# ML estimates

| compound | method | remark | result |
|---|---|---|---|
| amorphous Ga–Ta–Se (37 at.% Ga, 15 at.% Ta and 48 at.% Se) | ML-r2SCAN+rVV10 | a learned potential made the glass | volumetric mass density 6.27 g/cm³ |
| amorphous Si<sub>0.064</sub>B<sub>0.755</sub>N<sub>0.181</sub>:H (6 at.% H, 2.475 g/cc) | ML-r2SCAN+rVV10 | a learned potential made the glass | ΔE<sub>f</sub> -0.13 eV atom⁻¹ |